Machine-learning estimates, not calculations

* HfSiO4 (space group I41/amd), diffusing W interstitials [+1], zircon-type: surrogate HSE06 rate-limiting migration barrier 1.01 eV
* Cu2O, Zn(i)(+2), cuprite: surrogate HSE06 diffusion barrier 0.42 eV